Estimates, from a fitted model

For each compound: ML-estimated lattice parameter a [Angstrom]; ML-estimated Debye temperature [K]; ML-estimated coefficient of thermal conductivity [W/(m K)]
SrFeMg2F8 (space group P-3m1): 5.765 446 2.0
MoB3 (space group P-6m2): 3.984 893 68
Au0.21Pd0.79Te2 (space group P-3m1): 4.099 203 14
Co3Sn2S0.9Se1.1 (space group R-3m): 5.327 309 1.9
Ti3Nb2Cu (space group P63/mmc): 3.843 325 17
CsBF6 (space group R-3): 8.53 162 1.4
K3AlAs3NO9 (space group P213): 8.55 324 1.4
Mg3Ta4O12H2 (space group P4332): 8.31 453 2.6
Zn3Fe4O6F6 (space group I-43m): 7.10 487 4.6
In50Ca13Ge22 (space group Im-3): 8.50 180 12
ZnRb3H5 (space group P4/mbm): 8.24 216 1.6
Sr3.6Er0.4Bi3 (space group I-43d): 10.80 165 0.64
Sr3Cr2S4O3 (space group P63): 6.42 315 1.7
Ru2CaSi2 (space group I4/mmm): 4.148 379 25
CoTlN3O6 (space group R3): 8.41 231 1.3
MnK6O4 (space group P63mc): 8.16 286 1.8